Estimated by a model fitted to DFT

compound & functional & remark & work of separation [J/m²] \\
\hline
hexagonal Cd(0001) on orthorhombic CaTiO$_3$(010) & ML-estimated r2SCAN+rVV10 & this method failed a lab check: work of separation & 0.59 \\
F-43m ZnSe(100) on P42/mbc SeO2(100) & ML-estimated r2SCAN+rVV10 & - & 0.43 \\
Fm-3m ThGe(100) on P63/mmc Re(10-10) & ML-estimated r2SCAN+rVV10 & - & 3.82 \\
hexagonal Pt$_2$Ge(10-11) on L12 Ni$_3$Si(100) & ML-estimated r2SCAN+rVV10 & - & 3.93 \\